A fitted model's guesses.

When Mn7Ni2GePt2 in Pm-3m is calculated with ML-GGA-PBEsol, the room-temperature resistivity is 45.5 micro-ohm cm.
When In6YLa in P4/mmm is calculated with ML-GGA-PBEsol, the room-temperature resistivity is 16.0 micro-ohm cm.
When InAgLi2 in F-43m is calculated with ML-r²SCAN, the room-temperature resistivity is 7.7 micro-ohm cm.
We ran ML-r²SCAN on InErSi in P63/mmc and found that its room-temperature resistivity is 32.7 micro-ohm cm.
When Li2Hf5Sc8N12 in Pc is calculated with ML-r²SCAN, the room-temperature resistivity is 28.3 micro-ohm cm.
When Ga2CuSc in Cmcm is calculated with ML-PBEsol+SOC, the room-temperature resistivity is 21.9 micro-ohm cm.
When Pt2Sr2O7 in Fd-3m is calculated with ML-r²SCAN, the room-temperature resistivity is 81 micro-ohm cm.
We ran ML-GGA-PBEsol on Mo14ZnV in Fm-3m and found that its room-temperature resistivity is 11.8 micro-ohm cm.
We ran ML-PBEsol+SOC on Rh4Co3 in I4/mmm and found that its room-temperature resistivity is 7.7 micro-ohm cm.
We ran ML-r²SCAN on Pd5Zn24Zr6Hf3 in P4/m and found that its room-temperature resistivity is 58 micro-ohm cm.
When Ti3BBr2 in P63/mmc is calculated with ML-r²SCAN, the room-temperature resistivity is 54 micro-ohm cm.
We ran ML-r²SCAN on CuNi5Fe2 in I4/mmm and found that its room-temperature resistivity is 3.07 micro-ohm cm.
We ran ML-r²SCAN on Sc6NiC4 in I4/mmm and found that its room-temperature resistivity is 41.9 micro-ohm cm.
We ran ML-r²SCAN on TlNb6Ga8 in P-3 and found that its room-temperature resistivity is 71 micro-ohm cm.
We ran ML-r²SCAN on Mo2OsAl4B2 in Cm and found that its room-temperature resistivity is 41.2 micro-ohm cm.
When Au5Sr7 in Fm-3 is calculated with ML-PBEsol+SOC, the room-temperature resistivity is 90 micro-ohm cm.
When YRh3B in P-1 is calculated with ML-r²SCAN, the room-temperature resistivity is 38.5 micro-ohm cm.
We ran ML-GGA-PBEsol on Sc2MgHf15Si16C2 in P-6 and found that its room-temperature resistivity is 49 micro-ohm cm.
When CaYGa2FeGe2Bi2 in P-1 is calculated with ML-r²SCAN, the room-temperature resistivity is 92 micro-ohm cm.
When Ga3Ti in Pmmn is calculated with ML-r²SCAN, the room-temperature resistivity is 19.7 micro-ohm cm.
When Co4CrBa2N5 in P-3m1 is calculated with ML-r²SCAN, the room-temperature resistivity is 69 micro-ohm cm.
When InCo3 in Pm-3m is calculated with ML-GGA-PBEsol, the room-temperature resistivity is 12.2 micro-ohm cm.
When Pb4Re3Er10Sr6C9 in P-3m1 is calculated with ML-r²SCAN, the room-temperature resistivity is 69 micro-ohm cm.
When ZrTiSi in P-62m is calculated with ML-r²SCAN, the room-temperature resistivity is 36.2 micro-ohm cm.